# ML estimates for possibly hypothetical materials (not first-principles results)

When a-BiPbSiO<sub>x</sub> (Bi:Pb:Si = 43:33:24) is calculated with ML-r2SCAN+rVV10 (remark: a learned potential made the glass), the formation energy per atom (E<sub>form</sub>) is -1.80 eV atom⁻¹.

When a-Ag–Si–Te (3 at.% Ag, 58 at.% Si and 39 at.% Te) is calculated with ML-r2SCAN+rVV10 (remark: a learned potential made the glass), the formation energy per atom (E<sub>form</sub>) is 0.14 eV atom⁻¹.

We ran ML-r2SCAN+rVV10 on a-SiZnLaO<sub>x</sub> (Si:Zn:La = 49:27:24) (remark: a learned potential made the glass) and found that its formation energy per atom (E<sub>form</sub>) is -2.91 eV atom⁻¹.

We ran ML-r2SCAN+rVV10 on amorphous Zr60Ca21Se19 oxide (remark: a learned potential made the glass) and found that its formation energy per atom (E<sub>form</sub>) is -3.14 eV atom⁻¹.

When a-Ga–Ge–Te–S (13 at.% Ga, 18 at.% Ge, 36 at.% Te and 33 at.% S) is calculated with ML-r2SCAN+rVV10 (remark: a learned potential made the glass), the formation energy per atom (E<sub>form</sub>) is -0.24 eV atom⁻¹.

When a-Ti–Sn–Te–Se (47 at.% Ti, 19 at.% Sn, 25 at.% Te and 9 at.% Se) is calculated with ML-r2SCAN+rVV10 (remark: a learned potential made the glass), the formation energy per atom (E<sub>form</sub>) is -0.42 eV atom⁻¹.

When a-SnWGaO<sub>x</sub> (Sn:W:Ga = 51:25:24) is calculated with ML-r2SCAN+rVV10 (remark: a learned potential made the glass), the formation energy per atom (E<sub>form</sub>) is -1.92 eV atom⁻¹.

We ran ML-r2SCAN+rVV10 on amorphous zinc tin aluminum oxide (Sn/(Zn+Sn+Al) = 0.11, Al/(Zn+Sn+Al) = 0.05) (remark: a learned potential made the glass) and found that its formation energy per atom (E<sub>form</sub>) is -1.67 eV atom⁻¹.

When amorphous Fe77P13Sc10 oxide is calculated with ML-r2SCAN+rVV10 (remark: a learned potential made the glass), the formation energy per atom (E<sub>form</sub>) is -2.37 eV atom⁻¹.

We ran ML-r2SCAN+rVV10 on a-Te-Si-O-N (cation ratio Te:Si = 72:28, N/(N+O) = 0.33) (remark: a learned potential made the glass) and found that its formation energy per atom (E<sub>form</sub>) is -1.20 eV atom⁻¹.

When a-W–Zn–N (54 at.% W, 20 at.% Zn and 26 at.% N) is calculated with ML-r2SCAN meta-GGA (remark: a learned potential made the glass), the formation energy per atom (E<sub>form</sub>) is 0.17 eV atom⁻¹.

We ran ML-r2SCAN+rVV10 on a-WMgO<sub>x</sub> (W:Mg = 56:44) (remark: a learned potential made the glass) and found that its formation energy per atom (E<sub>form</sub>) is -2.51 eV atom⁻¹.

We ran ML-r2SCAN+rVV10 on amorphous Ga51Ge33Si16 oxide (remark: a learned potential made the glass) and found that its formation energy per atom (E<sub>form</sub>) is -2.03 eV atom⁻¹.

We ran ML-r2SCAN+rVV10 on amorphous In57Ga22Sn11Zn10 oxide (remark: a learned potential made the glass) and found that its formation energy per atom (E<sub>form</sub>) is -1.81 eV atom⁻¹.

When a-Ta–B–P (35 at.% Ta, 57 at.% B and 8 at.% P) is calculated with ML-r2SCAN meta-GGA (remark: a learned potential made the glass), the formation energy per atom (E<sub>form</sub>) is -0.34 eV atom⁻¹.

We ran ML-r2SCAN+rVV10 on a-Ag–Se (13 at.% Ag and 87 at.% Se) (remark: a learned potential made the glass) and found that its formation energy per atom (E<sub>form</sub>) is 0.09 eV atom⁻¹.

When a-ZnInAlO<sub>x</sub> (Zn:In:Al = 62:28:10) is calculated with ML-r2SCAN+rVV10 (remark: a learned potential made the glass), the formation energy per atom (E<sub>form</sub>) is -1.79 eV atom⁻¹.

When a-SiBPGeO<sub>x</sub> (Si:B:P:Ge = 59:23:13:5) is calculated with ML-r2SCAN+rVV10 (remark: a learned potential made the glass), the formation energy per atom (E<sub>form</sub>) is -2.71 eV atom⁻¹.

When a-Ga–Te–Se (13 at.% Ga, 29 at.% Te and 58 at.% Se) is calculated with ML-r2SCAN+rVV10 (remark: a learned potential made the glass), the formation energy per atom (E<sub>form</sub>) is -0.12 eV atom⁻¹.

We ran ML-r2SCAN+rVV10 on amorphous Ta53Si33Al7Ti7 oxide (remark: a learned potential made the glass) and found that its formation energy per atom (E<sub>form</sub>) is -3.02 eV atom⁻¹.

When amorphous Si63P22Co15 oxide is calculated with ML-r2SCAN+rVV10 (remark: a learned potential made the glass), the formation energy per atom (E<sub>form</sub>) is -2.69 eV atom⁻¹.

When amorphous tungsten magnesium oxide (Mg/(W+Mg) = 0.15) is calculated with ML-r2SCAN+rVV10 (remark: a learned potential made the glass), the formation energy per atom (E<sub>form</sub>) is -2.32 eV atom⁻¹.

We ran ML-r2SCAN+rVV10 on a-Sn–S (27 at.% Sn and 73 at.% S) (remark: a learned potential made the glass) and found that its formation energy per atom (E<sub>form</sub>) is -0.23 eV atom⁻¹.

We ran ML-r2SCAN+rVV10 on amorphous Al41Hf26Si24Zr9 oxynitride with 42% N (remark: a learned potential made the glass) and found that its formation energy per atom (E<sub>form</sub>) is -2.46 eV atom⁻¹.

When amorphous Ta64H25N7Si4 at 2.525 g/cm³ is calculated with ML-r2SCAN+rVV10 (remark: a learned potential made the glass), the formation energy per atom (E<sub>form</sub>) is -0.02 eV atom⁻¹.

When a-HfSiNaO<sub>x</sub> (Hf:Si:Na = 50:44:6) is calculated with ML-r2SCAN+rVV10 (remark: a learned potential made the glass), the formation energy per atom (E<sub>form</sub>) is -3.31 eV atom⁻¹.

When a-Nb–P–Se (40 at.% Nb, 26 at.% P and 34 at.% Se) is calculated with ML-r2SCAN+rVV10 (remark: a learned potential made the glass), the formation energy per atom (E<sub>form</sub>) is -0.67 eV atom⁻¹.

We ran ML-r2SCAN+rVV10 on a-Hf-Si-O-N (cation ratio Hf:Si = 76:24, N/(N+O) = 0.36) (remark: a learned potential made the glass) and found that its formation energy per atom (E<sub>form</sub>) is -2.78 eV atom⁻¹.

When a-HfZnO<sub>x</sub> (Hf:Zn = 68:32) is calculated with ML-r2SCAN+rVV10 (remark: a learned potential made the glass), the formation energy per atom (E<sub>form</sub>) is -3.20 eV atom⁻¹.

When a-TiKInO<sub>x</sub> (Ti:K:In = 65:23:12) is calculated with ML-r2SCAN+rVV10 (remark: a learned potential made the glass), the formation energy per atom (E<sub>form</sub>) is -3.05 eV atom⁻¹.

We ran ML-r2SCAN+rVV10 on amorphous Zr93Co3Sn4 oxide (remark: a learned potential made the glass) and found that its formation energy per atom (E<sub>form</sub>) is -3.55 eV atom⁻¹.

When a-Al-Sc-Hf-Sr-O-N (cation ratio Al:Sc:Hf:Sr = 40:25:20:15, N/(N+O) = 0.52) is calculated with ML-r2SCAN+rVV10 (remark: a learned potential made the glass), the formation energy per atom (E<sub>form</sub>) is -2.42 eV atom⁻¹.